Surrogate-model predictions

ML-estimated HSE06 gives interstitial Na next to interstitial vanadium (V, which isn't a vacancy) in ZrSiO4 (I41/amd) a pair binding energy for (Na<sub>i</sub>-vanadium<sub>i</sub>)<sup>+3</sup> formed from Na<sub>i</sub><sup>+1</sup> + vanadium<sub>i</sub><sup>+2</sup> (> 0 is attractive) of -0.54 eV.
surrogate HSE06 gives a complex of arsenic at a gallium site and an extra, interstitial sodium atom in beta-Ga2O3 (C2/m) a binding energy in the neutral charge state of 0.18 eV.
ML-estimated HSE06 gives F at an interstitial site as a nearest neighbour of Sb at a site normally held by Zr in monoclinic ZrO2 (P21/c) an association energy for Sb_Zr(+1) + F_i(+1) → Sb_Zr–F_i(+2) of -0.18 eV.
surrogate HSE06 gives the Ge_Si-Nb_Si pair in silicon a binding energy for Ge_Si(0) + Nb_Si(+1) → Ge_Si–Nb_Si(+1) of 0.13 eV.
ML-predicted HSE06 predicts that Lu on Ga's site next to Zn on Ga's site in zinc-blende GaAs has a binding energy (positive if they attract) (Fermi level at mid-gap) of 0.03 eV.
ML-predicted HSE06 gives a gallium atom occupying a hafnium site paired with indium replacing a zirconium atom in Hf0.5Zr0.5O2 in hafnia's polar orthorhombic form, with Hf and Zr in alternate (001) planes a binding energy (positive if they attract) (Ga_Hf(+1) + In_Zr(0) → Ga_Hf–In_Zr(+1)) of 0.82 eV.
ML-HSE06 hybrid DFT gives substitutional Ge on the In site adjacent to interstitial vanadium in bixbyite diindium trioxide (No. 206) a binding energy (positive if they attract) (Fermi level at the host's own trapped hole's level) of -0.59 eV.
ML-HSE06 gives one Sc atom in place of a host Zn atom and Sc occupying one Zn site side by side in B4 ZnO a binding energy (attraction positive) for Sc_Zn(+1) + Sc_Zn(+1) → Sc_Zn–Sc_Zn(+2) of -0.4 eV.
ML-predicted HSE06 predicts that a complex of an aluminum atom occupying a zinc site and manganese at a zinc site in zinc-blende ZnS (F-43m) has a binding energy for E_F pinned at the conduction band's bottom of 0.58 eV.
ML-HSE06 predicts that a Be atom at an interstitial site beside As at an O site in cuprite Cu2O has a binding energy (positive if they attract) (As_O(-1) + Be_i(+1) → As_O–Be_i(0)) of 0.94 eV.
ML-HSE06 gives the first-neighbour pair formed by Ta at a site normally held by Mo and one Ti atom in place of a host Mo atom in 2H-MoS2 a fixed-charge binding energy (q = -2) of -0.48 eV.
surrogate HSE06 gives an extra Li atom between lattice sites and a single Se atom replacing O side by side in theta-Al2O3 a neutral-state association energy of 0.32 eV.
ML-HSE06 gives the K_Ge-Si_Ge pair in rutile GeO2 an energy lowering upon pairing, K_Ge(-1) + Si_Ge(0) → K_Ge–Si_Ge(-1) of 0.62 eV.
surrogate HSE06 predicts that Be on Sc's site next to Nb on Sc's site in cubic Sc2O3 (Ia-3) has a binding energy associated with Be_Sc(-1) + Nb_Sc(+1) → Be_Sc–Nb_Sc(0) of 0.56 eV.
ML-estimated HSE06 gives interstitial Co as a nearest neighbour of an interstitial Be atom in monoclinic HfO2 a stabilization energy of the pair in Be_i(+2) + Co_i(+3) → Be_i–Co_i(+5) of -1.04 eV.
estimated HSE06 predicts that a Lu atom occupying a Ga site paired with substitutional Te on the As sublattice in CuAu-I ordered InGaAs2 (P-4m2) (an ordered alloy) has a stabilization energy of the pair in Lu_Ga(0) + Te_As(+1) → Lu_Ga–Te_As(+1) of 0.04 eV.
surrogate HSE06 gives B on Ge's site next to interstitial F in diamond-cubic Ge (Fd-3m) a Fermi-level-dependent binding energy at the conduction band's bottom of -0.2 eV.
ML-HSE06 gives Ca on In's site next to interstitial Cr in InGaZnO4 (P2/m) (an ordered alloy) a binding energy of the pair in charge state +2 of 1.56 eV.
ML-HSE06 gives one Ga atom in place of a host B atom and substitutional N on the B site side by side in bulk hexagonal BN a neutral complex dissociation energy of 0.55 eV.
estimated HSE06 gives a nearest-neighbor pair of a K_i interstitial and carbon replacing an oxygen atom in MgO (Fm-3m) a binding energy of the pair in charge state -1 of 1.4 eV.
surrogate HSE06 gives a complex of a P atom occupying a Si site and Zn on the Hf site in hafnon (HfSiO4) a complex binding energy for total charge -5 of -1.18 eV.
ML-estimated HSE06 gives Ag on the Al site paired with substitutional Ti on the Al sublattice in wurtzite AlN (P63mc) a binding energy (positive if they attract) (Fermi level at mid-gap) of 1.31 eV.
surrogate HSE06 predicts that a complex of Be in place of one Ti atom and substitutional La on the Ti sublattice in anatase TiO2 (I41/amd) has a pair binding energy for a Fermi level at mid-gap of 0.3 eV.
surrogate HSE06 gives Zr on the Si sublattice and the Sn-on-Si substitution side by side in β-Si3N4 a binding energy of the neutral pair of -0.09 eV.
ML-HSE06 predicts that the Ca_Sr-Mg_Ti complex in tetragonal SrTiO3 has a complex binding energy, Ca_Sr(0) + Mg_Ti(-2) → Ca_Sr–Mg_Ti(-2) of -0.12 eV.
ML-estimated HSE06 predicts that the first-neighbour pair formed by a single Li interstitial and an extra F atom between lattice sites in zinc-blende AlAs (F-43m) has a binding energy (Fermi level at the valence band's top) of -0.11 eV.
estimated HSE06 gives Ni on C's site next to Sn on C's site in cubic diamond (C) a complex binding energy with E_F at the valence band's top of 1.85 eV.
ML-predicted HSE06 gives the nearest-neighbour pair of one In atom in place of a host La atom and Ca substituting for La in hexagonal La2O3 an association energy for Ca_La(0) + In_La(0) → Ca_La–In_La(0) of 0.27 eV.
ML-HSE06 gives a complex of silver replacing a tungsten atom and substitutional nitrogen on the sulfur sublattice in 2H-WS2 (P63/mmc) a binding energy of the -1 complex of 0.3 eV.
estimated HSE06 predicts that the N_O-Cu_i complex in α-quartz SiO2 (P3221) has a binding energy for E_F pinned at the conduction band's bottom of -0.25 eV.
ML-HSE06 gives the B_Sn-Sc_Sn complex in rutile SnO2 an association energy for B_Sn(+1) + Sc_Sn(+1) → B_Sn–Sc_Sn(+2) of 1.13 eV.
ML-estimated HSE06 predicts that the Be_Al-V_Al pair in rhombohedral LaAlO3 (R-3c) has an energy gain upon Be_Al(-1) + v_Al(0) → Be_Al–v_Al(-1) of 0.41 eV.